Machine-learning estimates for possibly hypothetical materials.

When Cr2O8PdRb (space group P-3, #147) is calculated with ML-r2SCAN, the highest long-wavelength LO phonon frequency ωLO is 985 cm^-1.
We ran ML-r2SCAN on SrAl2Se4 (space group Pnma) and found that its Fröhlich coupling constant α for electrons is 1.45.
We ran ML-r²SCAN+U and HSE06 on HInKO5P (space group P-1, #2) and found that its highest polar longitudinal optical phonon frequency is 3600 cm^-1.
We ran ML-r²SCAN with HSE06 band edges on Nb3Au2 deposited on AlGaN2(000-1) (remark: this method failed a lab check) and found that its Schottky barrier Φp is 2.40 eV.
When non-crystalline Ge0.75Al0.25O1.875 is calculated with ML-r²SCAN+rVV10 (remark: a learned potential made the glass), the average bond distance is 1.762 angstrom.
When TiFeGe (space group Ima2) is calculated with ML-r2SCAN, the product of resistivity and mean free path is 34.3 ×10⁻¹⁶ Ω m².
We ran ML-r2SCAN on B18La3Ta3Zr14 (space group Immm, #71) and found that its hyperbolic bandwidth is 0.000 eV.
We ran ML-r2SCAN on Ge2PdY3Zn3 (space group P-62m, #189) and found that its imaginary part of the interband dielectric function at 2 eV is 17.7.
We ran ML-r²SCAN+rVV10 on As3AuLa2 (space group Fmmm, #69) and found that its volume-normalised absorption cross-section of a small spherical particle in water over 700–1350 nm is 4.15 μm²/μm³.
We ran ML-r²SCAN+rVV10 on Fm-3m Li2O(111) on P6322 BaAl2O4(0001) and found that its minimum atom–atom distance between film and substrate is 1.78 angstrom.
When Ru(0001) bonded to LiTaO3(10−10) (lithium niobate structure) is calculated with ML-r²SCAN+rVV10, the interface distance d_int is 1.81 angstrom.
When Co2PtTi (space group P4/mmm, #123) is calculated with ML-r2SCAN, the minimum reflectance of the dip is 60.4 %.
We ran ML-r²SCAN and HSE06 on GaMnTe7Y3 (space group P6_3, #173) and found that its ionic contribution to the dielectric constant is 9.3.
When hexagonal Co(10-10)/tetragonal Cu2ZnGeSe4(001) is calculated with ML-r²SCAN+rVV10, the interfacial dipole is 0.12 eV.
We ran ML-r²SCAN+U shifted to the HSE06 gap on ordered K2.5Na0.5CeCr3O12 (space group P-4, #81) and found that its Δn (long-wavelength limit) is 0.037.
When HgC10N2H8Br2 (space group C2/m, #12) is calculated with ML-r²SCAN+rVV10 and r²SCAN, the average LO phonon energy is 12.3 meV.